Approximate values: calculated results with some random noise added.

Here the segregation energy E_seg from the Si0.5Ge0.5 interior for Li as an interstitial at the interface of Si0.5Ge0.5 on Ge(001) (0.78×10¹⁴ per cm²) (remark: the alloy is an ordered stand-in) is given by approximate r2SCAN meta-GGA as about 0.08 eV.
In the approximate r2SCAN meta-GGA description of the interface between In0.5Al0.5As and the In0.5Ga0.5As(001) substrate, the conduction-band edge of In0.5Al0.5As above that of In0.5Ga0.5As is about 0.7 eV.
The predicted conduction-band edge of the second layer above that of the first layer for the Al0.875Ga0.125N/gallium nitride heterojunction, pseudomorphic on GaN(0001), using approximate HSE06+SOC, is about -1.0 eV.
Note that the approximate r2SCAN meta-GGA association energy ((Ge_{Si}–O_{i})′′ from Ge_{Si}^× + O_{i}′′, energy released on pairing) for the O-Ge pair (O_{i}–Ge_{Si}) in alpha-quartz silica (P3221) is about 0.99 eV.
Going by approximate HSE06 hybrid DFT, the E(-1/0) - E_VBM for the Sr-Al pair (Sr_{Hf}–Al_{Hf}) in ordered Hf0.5Zr0.5O2 (Pc, an ordered alloy) (remark: the host may rearrange around Al_Hf–Sr_Hf(0); the host may rearrange around Al_Hf–Sr_Hf(-1)) should be about 0.53 eV.
In approximate r²SCAN+rVV10 with HSE06 band edges, the conduction-band edge of the top layer above that of the bottom layer associated with HfSSe on WSSe is -1.31 eV.
We consider F_i at the GaAs/Ge(110) heterointerface (1.46×10¹⁴ per cm²), for which the approximate r2SCAN meta-GGA segregation energy E_seg from the GaAs interior is about -0.1 eV.
Next is the Sc-C pair (Sc_{Hf}–C_{O}) in ordered Hf0.5Zr0.5O2 (Pc, an ordered alloy) (remark: the host may rearrange around C_O–Sc_Hf(+3); the host may rearrange around C_O(+4)), where approximate HSE06 hybrid DFT puts the association energy ((C_{O}–Sc_{Hf})^••• from C_{O}^•••• + Sc_{Hf}′, energy released on pairing) at about 1.3 eV.
According to approximate HSE06 hybrid DFT, the metastable E_CBM - E(0/+1) for the vacancy-F pair (V_{Cd}–F_{Te}) in zinc-blende cadmium telluride (F-43m) equals about 1.6 eV.
For the Al0.75Ga0.25As0.9375P0.0625/In0.9375Al0.0625P heterojunction, pseudomorphic on In0.25Ga0.75As(110), we find the approximate HSE06+SOC valence-band edge of the first layer above that of the second layer to be 0.02 eV.
If approximate HSE06 hybrid DFT is used for the H-Ga pair (H_{i}–Ga_{Si}) in c-silicon, the resulting association energy ((Ga_{Si}–H_{i})^× from Ga_{Si}′ + H_{i}^•, energy released on pairing) is about 0.9 eV.
Approximate HSE06 hybrid DFT puts the E_CBM - E(0/+1) for the Cd-C pair (Cd_{Ga}–C_{Ga}) in alpha-gallium nitride at about 2.77 eV.
